La3Au4Zn2 in C2/m was studied in ML-r2SCAN meta-GGA, where its luminous transmittance of a 10 nm thick film equals 43 %.